Neural-network predictions (not first-principles results):

| formula | symmetry | system | theory | remark | result |
|---|---|---|---|---|---|
| Cu2MnSiTeSe3 | Cm | N on Se's site | ML-hybrid DFT (HSE06) | further charges may be stable | transition level above valence band (0/-1) 0.12 eV |
| iron arsenide (FeAs4) | C222_1 | W(As) center | ML-r2SCAN with HSE06 band edges | further charges may be stable | transition level above valence band (+1/0) 0.93 eV |
| hafnium tungsten carbide (HfW4C5) | P2_13 | - | ML-DFT (r2SCAN) | without LO-TO splitting | highest zone-center phonon 760 cm⁻¹ |
| Sc-Rh-Al compound Sc16RhAl47 | I4/mmm | (1 0 0) slab | ML-RPBE | - | adsorption energy of H by RPBE -0.60 eV |